Approximate values from a learned model

- cubic GaGe (space group Pm-3m), (110)-oriented surface: an ML model of the study of adsorption in HSE06+D4 (starting from r2SCAN's structures) HSE06-D4 adsorption energy of CO -0.36 eV
- Tl3Nb6SBr17 (space group C2/c), (100) surface: ML-RPBE RPBE-calculated carbon adsorption energy ΔE_C* 4.62 eV
- orthorhombic CoGeU (space group Pnma), (101)-oriented surface: ML-RPBE OH adsorption energy (RPBE) -1.50 eV
- hexagonal GeTc3 (space group P63/mmc), (10-12)-oriented surface: ML-RPBE RPBE-calculated oxygen adsorption energy ΔE_O* -0.68 eV
- AlNTi2 MAX phase, (0001)-oriented surface: ML-RPBE OH adsorption energy (RPBE) -2.46 eV
- tetragonal Ir3Mo2 (space group I4/mmm), (110)-oriented surface: an ML model of the study of adsorption in HSE06+D4 (starting from r2SCAN's structures) O adsorption energy (HSE06+D4) -0.85 eV
- monoclinic CeHf2O6 (space group C2/m), (20-1)-oriented surface: an ML model of the study of adsorption in HSE06+D4 (starting from r2SCAN's structures) H adsorption energy (HSE06+D4) -1.18 eV
- rhombohedral InN8Ti10Zn3 (space group R3), (01-12)-oriented surface: ML-RPBE RPBE-calculated sulfur adsorption energy ΔE_S* -2.24 eV
- Zn2CrCu4SbO11 (space group P312), (11-21) surface: ML-RPBE RPBE-calculated sulfur adsorption energy ΔE_S* 0.18 eV
- ScZr4N (space group C2/c), (001) surface: ML-RPBE OOH adsorption energy (RPBE) 1.39 eV
- tetragonal AgCaF6Mg (space group P42nm), (100)-oriented surface: ML-RPBE RPBE-calculated hydrogen adsorption energy ΔE_H* -1.12 eV
- cubic CoInMn2 (space group F-43m), (311)-oriented surface: ML-RPBE RPBE-calculated chlorine adsorption energy ΔE_Cl* -1.51 eV
- tetragonal AsTi4Zn4Zr12 (space group I4/mmm), (105)-oriented surface: ML-r²SCAN r²SCAN ΔE_ads(S) -3.88 eV
- ScP (space group P63mc), (11-20) surface: an ML model of the study of adsorption in HSE06+D4 (starting from r2SCAN's structures) H adsorption energy (HSE06+D4) 0.31 eV
- Cu3Ag2B2 (space group C2/m), (001) surface: an ML model of the study of adsorption in HSE06+D4 (starting from r2SCAN's structures) O adsorption energy (HSE06+D4) 1.98 eV
- orthorhombic CeIr3Si2 (space group Imma), (011)-oriented surface: ML-RPBE RPBE-calculated carbon adsorption energy ΔE_C* 2.27 eV
- hexagonal RuSn2 (space group P6222), (10-11)-oriented surface: ML-RPBE RPBE-calculated nitrogen adsorption energy ΔE_N* 0.85 eV
- cubic MgN4Ti3 (space group Pm-3m), (100)-oriented surface: ML-BEEF-vdW, on RPBE's structures H adsorption energy (BEEF-vdW) 0.17 eV
- triclinic HfMg2O6Sn (space group P-1), (1-12)-oriented surface: an ML model of the study of adsorption in HSE06+D4 (starting from r2SCAN's structures) HSE06-D4 adsorption energy of OH 0.89 eV
- M′-NdO4Ta, (010)-oriented surface: an ML model of the study of adsorption in HSE06 (starting from r2SCAN's structures) E_ads(H) from HSE06 1.61 eV
- orthorhombic S3Sc4Sn (space group Pnnm), (010)-oriented surface: ML-r²SCAN r²SCAN ΔE_ads(H) -0.13 eV
- Sc3Cu2Al4 (space group C2/m), (11-3) surface: ML-r²SCAN r2SCAN Ead(OOH) 1.62 eV
- tetragonal Si2Zn6Zr (space group P4/mmm), (110)-oriented surface: an ML model of the study of adsorption in HSE06 (starting from r2SCAN's structures) E_ads(S) from HSE06 -1.57 eV
- Sr7Te3 (space group C2/m), (11-2) surface: an ML model of the study of adsorption in HSE06 (starting from r2SCAN+rVV10's structures) E_ads(H) from HSE06 -0.90 eV